Estimates, from a fitted model

Columns: ML-estimated Debye temperature θ_D [kelvins]; ML-estimated volume per atom [Å³ per atom]
SiI4O12 = 272 14.6
HoPdGe = 277 18.9
K4Zn6GeSe6S4 = 230 25
Zr₇Co₃B₈ (space group P6/mmm, no. 191) = 596 12.4
Li₀.₆Ni₀.₉₉Pd₀.₀₁O₂ (space group P6₃/mmc, no. 194) = 428 9.5
HfRuSb = 251 19.7
Mo₃.₄Re₁.₆Si₃ = 400 14.1
Eu₀.₉₇Ba₀.₀₃CdPb = 161 29